Surrogate-model predictions

monoclinic HfO2 [P21/c], As on Hf's site next to interstitial Li; ML-predicted hybrid DFT (HSE06); binding energy (positive if they attract) (between neutral defects): 3.12 eV
4H-SiC [P63mc], Au on Si's site next to a vacancy of C; surrogate hybrid DFT (HSE06) (remark: shallow levels aren't counted); transition level above valence band (+1/0): 0.93 eV